# Estimates from a network trained on simulations for real and hypothetical materials

compound & space group & case & functional & remark & result \\
\hline
KAgMg$_{2}$Si$_{4}$O$_{10}$F$_{2}$ & C2/m, No. 12 & - & ML-r2SCAN+rVV10 & - & bulk modulus B$_{0}$ 79 GPa \\
amorphous Ga68Sn32 oxide & - & - & ML-r²SCAN & a learned potential made the glass & static dielectric constant 12.7 \\
amorphous P96Sc4 oxide & - & - & an ML model of a learned potential & - & density (d) 2.71 g/cm^3 \\
LiNiO2 & P21/m & at 300 K & ML-r2SCAN+U & - & lattice contribution to thermal conductivity in the isotopically pure limit 11.7 W m⁻¹ K⁻¹ \\
amorphous Hf$_{0.83}$Zr$_{0.09}$Ti$_{0.08}$O$_{2}$ & - & - & ML-r2SCAN with HSE06's shift & a learned potential made the glass; this method failed a lab check & estimated Tauc bandgap E$_{g}$ 4.49 eV \\
P-3m1 Ba5Ta4O15(0001) on C2/m In2Ge2O7(110) & - & - & ML-r2SCAN+rVV10 with HSE06 band edges & - & E$_{v}$(film) - E$_{v}$(substrate) 0.94 eV \\
(Ac,Al)O$_{x}$-inserted amorphous SiO$_{2}$/HfO$_{2}$ (inserted cations: 50% Ac, 50% Al) & - & - & ML-r²SCAN & a learned potential made the glass; this method failed a lab check; the HfO2 is largely crystalline & Vth change -0.337 V \\
Ge & I4$_{1}$/amd, No. 141 & silicon dissolved at low concentration & ML-r²SCAN & - & heat of solution with respect to the pure elemental solute 0.38 eV \\
ZnO(0001)B (P6$_{3}$mc) with a RbNdS$_{2}$(0001) (R$\bar{3}$m) overlayer, fit 2 & - & - & ML-r2SCAN+rVV10 with HSE06 band edges & 4f levels left out & E$_{v}$(film) - E$_{v}$(substrate) 0.74 eV \\
Ag$_{2}$VS$_{2}$(AsS$_{4}$) & P$\bar{1}$, No. 2 & Mo$_\text{V}$ defect & ML-DD-RSH-CAM & further charges may be stable & (+1/0) defect level above the top of the valence band 0.71 eV \\
(Ho,W)O$_{x}$-inserted amorphous SiO$_{2}$/HfO$_{2}$ (inserted cations: 75% Ho, 25% W) & - & - & ML-r²SCAN & a learned potential made the glass; this method failed a lab check; the HfO2 is largely crystalline & Vth change -0.231 V \\
amorphous Si$_{0.79}$Y$_{0.16}$Ta$_{0.05}$O$_{1.945}$ & - & - & an ML model of a learned potential & - & density (d) 2.88 g/cm^3 \\